A fitted model's guesses for real and hypothetical materials (not first-principles results)

At the ML-r²SCAN level, amorphous ZrO2 with a Pb3Ti overlayer (remark: a learned potential made the glass) shows an unrelaxed Wad of 1.00 J m⁻².

According to ML-r²SCAN, amorphous ZrO2 with an Ir3Ru overlayer, interfacial oxygen 4.5 nm⁻² (remark: a learned potential made the glass) has an unrelaxed Wad of 2.21 J m⁻².

According to ML-r²SCAN, largely disordered PtY on amorphous SiO2 (remark: a learned potential made the glass) has an unrelaxed Wad of 2.79 J m⁻².

According to ML-r²SCAN, largely disordered CuW on amorphous Al2O3 with 7 O/nm² between them (remark: a learned potential made the glass) has an unrelaxed Wad of 1.99 J m⁻².

According to ML-r²SCAN, amorphous HfO2 with a crystalline MoTiN2 overlayer (remark: a learned potential made the glass) has an unrelaxed Wad of 1.99 J m⁻².

According to ML-r²SCAN, amorphous ZrO2 with a Ga3Cr overlayer, interfacial oxygen 2 nm⁻² (remark: a learned potential made the glass) has an unrelaxed Wad of 1.61 J m⁻².

At the ML-r²SCAN level, amorphous ZrO2 with a largely disordered La3Cu overlayer, interfacial oxygen 4.5 nm⁻² (remark: a learned potential made the glass) shows an unrelaxed Wad of 4.41 J m⁻².

At the ML-r²SCAN level, crystalline Nb3TaN4 on amorphous HfO2 (remark: a learned potential made the glass) shows an unrelaxed Wad of 1.89 J m⁻².

According to ML-r²SCAN, amorphous HfO2 with a crystalline PbTlN2 overlayer, interfacial oxygen 4.5 nm⁻² (remark: a learned potential made the glass) has an unrelaxed Wad of 2.44 J m⁻².

According to ML-r²SCAN, largely disordered TaZn on amorphous HfO2 (remark: a learned potential made the glass) has an unrelaxed Wad of 2.88 J m⁻².

According to ML-r²SCAN, amorphous ZrO2 with a crystalline ScZrN2 overlayer (remark: a learned potential made the glass) has an unrelaxed Wad of 2.40 J m⁻².

According to ML-r²SCAN, amorphous Al2O3 with a Hf3Sb overlayer (remark: a learned potential made the glass) has an unrelaxed Wad of 1.72 J m⁻².